Machine-learning estimates, not calculations

ML-estimated r2SCAN+rVV10 predicts that Fm-3m ScSe(100) on Fm-3m Co2FeAl(100) has a W_sep of 2.76 J m-2.
ML-estimated r2SCAN+rVV10 predicts that tetragonal LaOF(100) with a tetragonal Nb₅Te₄(100) overlayer (remark: this method failed a lab check: work of separation) has a W_sep of 0.26 J m-2.
ML-estimated r2SCAN+rVV10 gives monoclinic PrCuS₂(001) with a hexagonal Hf(101̄0) overlayer (remark: this method failed a lab check: work of separation) a W_sep of 2.44 J m-2.
ML-estimated r2SCAN+rVV10 predicts that FeB-type ZrGe(010) with a hexagonal NbSe₂(0001) overlayer has a W_sep of 1.48 J m-2.
ML-estimated r2SCAN+rVV10 gives Y(0001) on Zr-ended SrZrO3(101) (orthorhombic perovskite structure) (remark: this method failed a lab check: a work of adhesion's change between two substrates) a W_sep of 1.73 J m-2.
ML-estimated r2SCAN+rVV10 predicts that Ca(001) on top of Li₂CO₃(001) (remark: this method failed a lab check: a work of adhesion's change between two substrates) has a W_sep of 0.62 J m-2.
ML-estimated r2SCAN+rVV10 gives orthorhombic ScGe(111) with a B2 ErMg(111) overlayer a W_sep of 2.12 J m-2.
ML-estimated r2SCAN+rVV10 predicts that orthorhombic BaTiO₃(100) with a fluorite CaF₂(110) overlayer has a W_sep of 1.13 J m-2.